Approximate values: calculated results with some random noise added.

With approximate hybrid DFT (HSE06), the pair binding energy (neutral pair from neutral constituents, energy cost of separating the pair) for the Ge–Si complex (Ge_{Al}–Si_{Al}) in α-aluminum(III) oxide is 2.8 eV.
Result for MgAl2S4 on Bi2Te2S (remark: this method failed a lab check: barrier for holes), approximate r²SCAN+rVV10 with HSE06 band edges level, E_v(Bi2Te2S) - E_v(MgAl2S4): about 0.36 eV.
For the Nb–vacancy pair moving on the Ir sublattice in fcc iridium, approximate DFT (r2SCAN) gives the binding energy between a solute atom and a vacancy (positive if favourable) as about -0.1 eV.
Note that the approximate PBE0 (3+/1+) defect level above the top of the valence band for the La–N complex (La_{Zr}–N_{O}) in zircon-type ZrSiO4 (remark: La_Zr–N_O(+3) may not be converged; the host may rearrange around La_Zr–N_O(+3)) is 1.22 eV.
The value we adopt for the approximate DFT (r2SCAN) interstitial site energy in the bulk-like region of GaAs, referenced to the main interfacial site of Cl_i at the In0.5Ga0.5P/GaAs(001) heterointerface (sheet concentration of 1.56×10¹⁴ atoms/cm²) is about 0.5 eV.
For reference, the approximate hybrid DFT (HSE06) E_mig for 3D diffusion for Na_{i} migration in zinc-blende gallium(III) antimonide (1+ charge state) is about 1.16 eV.
Applied to substitutional Te on Ge or Si sites at the Si/Si0.75Ge0.25(001) heterointerface (sheet concentration of 1.66×10¹⁴ atoms/cm²) (remark: the alloy is an ordered stand-in), approximate hybrid DFT (HSE06) gives the bulk-to-interface segregation energy ΔE_seg (Si0.75Ge0.25 bulk reference) as 0.0 eV.
[approximate DFT (r2SCAN)] The unrelaxed work of separation for a film of crystalline MoTiC2 on amorphous HfO2, with 7 O/nm² at the interface (remark: a learned potential made the glass) is about 3.22 J/m².
Note on C49 ZrSi2(010) covered by tetragonal Ta2Se(001): ideal work of separation (W_sep) with approximate r²SCAN+rVV10 is 1.69 J/m².
For a system consisting of the Fe–vacancy complex (Fe_{Ga}–v_{N}) in hexagonal gallium mononitride, the approximate hybrid DFT (HSE06) pair binding energy ((Fe_{Ga}-v_{N})^{•} formed from Fe_{Ga}^{×} + v_{N}^{•}, energy cost of separating the pair) is -0.20 eV.
We report the approximate HSE06 (VASP, unrelaxed) bulk-to-site segregation energy for B_i in the a-Ti0.33(Si,Ge)0.67 layer of a contact to Si0.5Ge0.5 (site 2, coordination shell of 1 Ti, sample #4) as about -0.44 eV.
